cerium dioxide (100) (P4_2/mnm, No. 136) was studied in ML-r2SCAN, where its ionization potential equals 6.87 eV.
Within ML-r2SCAN+rVV10, Cu3Au(111) on Mo2C(111) (remark: this method failed a lab check) is found to have an interfacial cleavage energy of 2.99 J/m2.
glassy silicon titanium yttrium oxynitride (Ti/(Si+Ti+Y) = 0.15, Y/(Si+Ti+Y) = 0.03, N/(N+O) = 0.2) was studied in ML-r2SCAN (remark: a learned potential made the glass), where its ΔE_f equals -2.53 eV per atom.
Re8WC (R3m, No. 160) was studied in ML-PBEsol, where its shear modulus G equals 168 GPa.
The P–Ba antisite pair in GaCuBaP2 (C2/m, No. 12) (charge: 0) was studied in ML-r2SCAN, where its swap energy ΔE_swap for two nearby atoms equals 4.25 eV.
Sn2Cu2Ca3P4 (P-3m1, No. 164) was studied in ML-r2SCAN+rVV10, where its bulk elastic modulus equals 60 GPa.
the junction between Si0.46875Ge0.53125 and Al0.125Ga0.875P, coherently strained to (001)-oriented Si was studied in ML-HSE06 + spin-orbit coupling (remark: this method failed a lab check), where its electron barrier from Si0.46875Ge0.53125 into Al0.125Ga0.875P equals 0.20 eV.
Within ML-r2SCAN+rVV10, a Tl2O(0001)/SrMg2As2(0001) stack (remark: this method failed a lab check) is found to have a work of separation (WoS) of 0.44 J/m2.
Within ML-r2SCANh, Ag8CdZn15Fe8S32 (I-4) is found to have a predicted bandgap of 1.68 eV.
an In(101)/Y2O3(110) stack was studied in ML-r2SCAN+rVV10 (remark: this method failed a lab check), where its work of separation (WoS) equals 0.87 J/m2.
Within ML-r2SCAN+rVV10 with HSE06 band edges, the Nb(110)/1L antimonene contact (remark: this method failed a lab check) is found to have an E_c − E_F at the interface of 0.76 eV.
Au3Na4PbO12 (Cmmm, No. 65) was studied in ML-r2SCAN, where its shear modulus G equals 30.0 GPa.
Fm-3m Cu(111) on Pna21 BiInO3(110) was studied in ML-r2SCAN+rVV10 with HSE06 band edges (remark: this method failed a lab check), where its E_c − E_F at the interface equals 1.73 eV.
Nb3Pt on AlN(10-10) was studied in ML-r2SCAN, where its areal energy density of the interface equals 2.26 J/m2.
V2TaSb (112) (P4_2/mmc, No. 131) was studied in ML-r2SCAN+rVV10, where its vacuum work function equals 4.04 eV.
amorphous Fe71Hf14Si15 was studied in ML-r2SCAN (remark: a learned potential made the glass), where its energy of formation equals -0.08 eV per atom.
Os(0001) on KTaO3(110) was studied in ML-r2SCAN+rVV10 with HSE06 band edges, where its E_c − E_F at the interface equals 0.00 eV.
Within ML-r2SCAN+rVV10 with HSE06 band edges, the 1T-TaS2/1L Bi2Te3 contact (remark: this method failed a lab check) is found to have an E_c − E_F at the interface of 0.06 eV.
Ti4CrCa3N7 (11-20) (P3m1, No. 156) was studied in ML-PBEsol, where its surface energy equals 1.53 J/m2.
Within ML-r2SCAN, Sc5Pb3 on AlGaSb2(001) is found to have an areal energy density of the interface of -0.34 J/m2.
the PdBi2/1L MoSSe (S side down) contact was studied in ML-r2SCAN+rVV10 with HSE06 band edges (remark: this method failed a lab check), where its E_c − E_F at the interface equals 0.19 eV.
Cu2O(110) covered by KH(100) was studied in ML-r2SCAN+rVV10 with HSE06 band edges, where its hole barrier from KH into Cu2O equals -1.55 eV.
manganese metal (10-12) (P6_3/mmc, No. 194) was studied in ML-r2SCAN, where its vacuum work function equals 4.06 eV.
Within ML-r2SCAN+rVV10 with HSE06 band edges, monolayer α-In2Se3 (tetrahedral In down) on TiS2 (remark: this method failed a lab check) is found to have an E_c − E_F at the interface of 1.35 eV.
monolayer HfS2 on ZrSiSe was studied in ML-r2SCAN+rVV10, where its unrelaxed W_sep equals 0.25 J/m2.
Pd(111) on TiSi2(001) (C54 structure) was studied in ML-r2SCAN+rVV10 (remark: this method failed a lab check), where its interfacial cleavage energy equals 4.61 J/m2.
Li14ZnNi3N6 (P31m) was studied in ML-r2SCAN, where its shear modulus G equals 38.4 GPa.
Within ML-r2SCAN+rVV10, amorphous (TeO2)0.61(ZnO)0.39 (remark: a learned potential made the glass) is found to have an energy of formation of -1.27 eV per atom.
Within ML-r2SCAN, Ru4Ni5La2 (Fmmm, No. 69) is found to have a bare plasma frequency ω_pl of 3.09 eV.
Within ML-r2SCAN+rVV10, a Cu3Sn(001)/cubic La(100) stack (remark: this method failed a lab check) is found to have a work of separation (WoS) of 2.27 J/m2.
Within ML-r2SCAN+U, GaCu2F8 (P2_1/c, No. 14) is found to have an effective mass of electrons of 7.5 m_0.
Al4Zr3AgBa2 (P-4m2, No. 115) was studied in ML-r2SCAN, where its formation energy per atom equals -0.21 eV per atom.